Calculated results with some random noise added

## 4H-SiC, single Ge atom replacing Si adjacent to a single F atom replacing C
approximate HSE06 results
energy lowering upon pairing, F_C(-1) + Ge_Si(0) → F_C–Ge_Si(-1): 0.6 eV

## rhombohedral LaAlO3, Sr on La's site next to a vacancy of La
approximate HSE06 results
binding energy (Fermi level at mid-gap): 0.11 eV

## MgO in Fm-3m, H interstitial in the first coordination shell of a single Na atom replacing Mg
approximate HSE06 results
binding energy evaluated at the valence band's top: 0.76 eV

## 2H-WS2 in P63/mmc, Ta on W's site next to a vacancy of W
approximate HSE06 results
neutral-state association energy: 0.13 eV

## rutile TiO2 in P42/mnm, Nb-on-Ti substitution directly beside the O vacancy
approximate HSE06 results
remark: sensitive to the host's soft mode; Nb_Ti–v_O(+3) may not be converged
+3/0 ionization level above the VBM: 3.38 eV

## polar orthorhombic HfO2, complex of substitutional lanthanum on the hafnium sublattice and tantalum at a hafnium site
approximate HSE06 results
remark: some electrons of La_Hf–Ta_Hf(-4) may be the host's own; La_Hf–Ta_Hf(-4) may not be converged; some electrons of Ta_Hf(-3) may be the host's own
stabilization energy of the pair in La_Hf(-1) + Ta_Hf(-3) → La_Hf–Ta_Hf(-4): 0.05 eV

## SiGe, ordered as zinc blende (the real alloy is random), Ge vacancy directly beside the Ge vacancy
approximate HSE06 results
remark: v_Ge–v_Ge(+1) can rearrange into a lower defect; v_Ge–v_Ge(0) can rearrange into a lower defect; at or just beyond a band edge in HSE06
(+1/0) level measured from the valence band maximum: -0.11 eV

## α-Al2O3, Mg in place of one Al atom next to Zr substituting for Al
approximate HSE06 results
ε(0/-1) above the valence band maximum: 6.64 eV

## InGaZnO4 in P2/m, nearest-neighbour pair of Si occupying one Ga site and an empty In lattice site, an ordered alloy
approximate HSE06 results
remark: Si_Ga–v_In can rearrange into a lower defect
binding energy (positive if they attract) (Si_Ga(+1) + v_In(-3) → Si_Ga–v_In(-2)): 0.58 eV

## bulk hexagonal BN, single C atom replacing B and O on the N sublattice on neighbouring sites
approximate HSE06 results
energy of the -1/-2 transition below the conduction band bottom: 0.18 eV

## Si in Fd-3m, Bi_Si–V_Si complex with charge -1, diamond-cubic, unpaired electrons: 2
approximate r2SCAN results
remark: If the spin changes on the way, to 0 unpaired electrons, the barrier in r2SCAN could be as low as 1.65 eV; If the spin changes on the way, to 0 unpaired electrons, the barrier in HSE06 could be as low as 1.52 eV
migration barrier (in all three dimensions): 2.18 eV

## wurtzite AlN, Zr on the Al sublattice in the first coordination shell of O on the N sublattice
approximate HSE06 results
binding energy associated with O_N(-1) + Zr_Al(0) → O_N–Zr_Al(-1): 1.78 eV

## monoclinic Ga2O3, Zn atom occupying a Ga site
approximate HSE06 results
thermodynamic charge transition level (0/-1) from the valence band: 0.97 eV

## bixbyite Y2O3, F on O's site next to Si on Y's site
approximate HSE06 results
ε(+2/0) above the valence band maximum: 4.36 eV

## monoclinic ZrO2 in P21/c, one Mg atom in place of a host Zr atom in the first coordination shell of the Hf_Zr substitutional defect
approximate HSE06 results
CBM-referenced depth of ε(0/-2): 3.73 eV

## α-quartz SiO2, complex of a S atom occupying an O site and a missing Si atom
approximate HSE06 results
remark: the host may rearrange around v_Si(-2)
association energy for S_O(0) + v_Si(-2) → S_O–v_Si(-2): 4.16 eV

## bixbyite In2O3, vacancy on the In sublattice and the Mg-on-In substitution side by side
approximate HSE06 results
remark: Mg_In–v_In(-4) may not be converged
binding energy of the -4 complex: -1.09 eV

## wurtzite GaN, Mg_Ga substitutional defect and O occupying one N site on neighbouring sites
approximate HSE06 results
binding energy for E_F pinned at mid-gap: 1.25 eV

## Hf0.5Zr0.5O2 in hafnia's polar orthorhombic form, with Hf and Zr in alternate (001) planes, one C atom in place of a host O atom directly beside the Y_Zr substitutional defect
approximate HSE06 results
remark: the host may rearrange around C_O–Y_Zr(+3)
transition level above valence band (+3/+2): 3.36 eV

## hafnon, HfSiO4, Y_Hf-H_i complex
approximate HSE06 results
binding energy (positive if they attract) (Y_Hf(-1) + H_i(+1) → Y_Hf–H_i(0)): 0.82 eV